GeTcO₄ (Cmmm, orthorhombic) by ML-DFT-PBEsol -> G 114 GPa
trigonal CaMg₂N₂ (101̄1) on top of hexagonal CaIn₂P₂ (0001) by ML-r2SCAN+rVV10 with HSE06 band edges -> valence-band edge of the film above that of the substrate -1.0 eV
RbBa₈V₅PoAu₂ (I4̄, tetragonal) by ML-r2SCAN+rVV10 -> G 8 GPa
Cr5B3 (I4/mcm) by ML-DFT-r2SCAN (remark: without LO-TO splitting) -> highest-frequency Γ mode without LO–TO splitting 753 1/cm